README: all listed values are machine-learned estimates of what the stated method would give and should not be cited as calculations or measurements. Some random noise has been added.

Using estimated r2SCAN, we find that the separation energy per unit area (after relaxation, impurity kept on the side that minimizes the energy) for Mo2N(001) (anti-anatase structure) coated with CuPd(110), with a sheet density of 8.3e14 Mg atoms per cm² at the boundary (remark: not checked against measurements) is 2.31 J/m².
If estimated r2SCAN is used for the Cd(0001)-on-rock salt-type HfC(001) interface carrying a sheet density of 3.7e14 Cl atoms per cm² (remark: not checked against measurements), the resulting relaxed interfacial work of separation is 0.82 J/m².
Turning to the interface between Cu(111) and Ni2Si(210) (Co2Si structure) containing 1.1e15 O atoms per square centimetre (remark: this method has passed no lab check, and failed one on pairs that react), the estimated r2SCAN+rVV10 relaxed interfacial work of separation amounts to 1.27 J/m².
In the estimated r2SCAN description of Pb(111) deposited over 8.2 atoms/nm² of H on ruthenium diboride-type RuB2(110) (remark: not checked against measurements), the film-substrate work of separation (including relaxation, with the impurity remaining on the surface where it is more stable) is about 0.36 J/m².
For the relaxed film-substrate work of separation for the Hf(0001)/Pd2Si(11-21) (Fe2P structure) boundary decorated with 4.7e14 F atoms per square centimetre (remark: not checked against measurements), the estimated r2SCAN value is about 1.55 J/m2.
The relaxed work of separation (cost per unit area of detaching the film, with the impurity on the more favourable face) that estimated r2SCAN+rVV10 assigns to Ti(0001) on rutile-type SnO2(110) with 5.8 Si atoms per square nanometre between them (remark: this method failed a lab check: a work of adhesion's change between two substrates) is 3.56 J/m².
Using estimated r2SCAN+rVV10, we find that the relaxed work of separation (impurity left on the energetically preferred surface) for VB(101) (CrB structure) covered first with 8.9e14 B atoms per square centimetre and then with Pd(001) (remark: this method has passed no lab check, and failed one on pairs that react) is about 3.8 J/m2.
With exchange and correlation described by estimated r2SCAN+rVV10, the interfacial work of separation (both surfaces relaxed, impurity retained by the one that binds it more strongly) for In(101) deposited over an amount of F equivalent to 0.38 ML on Nb-ended NbB2(0001) (aluminium diboride structure) (remark: this method has passed no lab check, and failed one on pairs that react) is 2.2 J/m2.
